Estimates, from a fitted model

# ML-estimated bulk modulus [GPa]; ML-estimated highest zone-center phonon frequency [cm^-1]; ML-estimated θ_D [kelvins]; ML-estimated Young modulus [gigapascals]; ML-estimated hardness [GPa]
KCl0.91Br0.09: 18 160 220 22.6 0.094
La0.6Pr0.4H3: 68 1500 390 107 4.73
Zn2Sn: 57 160 250 66 2.41
Co3S: 160 410 380 166 4.71
Ti5O3: 200 520 600 258 10.0
HgFe2Al2S2Se4: 45 470 230 54 2.37
WCu2VLaSe8: 44 340 210 56 2.78
Be3As2: 80 600 500 130 6.0
Ca0.92Sr0.08CO3: 70 1500 480 81 2.76
Bi7S5Cl11: 28 320 160 33.1 0.73
beryllium diphosphide: 80 660 680 163 10.6
GdLaS3: 78 320 280 86 2.71
HfSiS4: 50 580 290 68 4.04
K6Bi2Sb2Br4O19: 34 790 250 44.5 2.02
Br2S7: 9 510 160 14.2 0.67
BaP6: 26 520 250 39.2 3.47
Ba3Cr2(SiO4)3: 110 970 460 137 10.1
SrSb2: 33 170 200 48.7 1.80
Li2BiSiO5: 80 930 430 120 5.5
CaSTeO6 (P312): 38 1100 300 52 2.97
NaFe4Sn12: 77 220 260 94 3.42
NTaAlO: 250 730 520 354 16.5
bismuth arsenide: 44 150 170 57 0.53
Mg2CaKF7: 69 580 490 94 2.68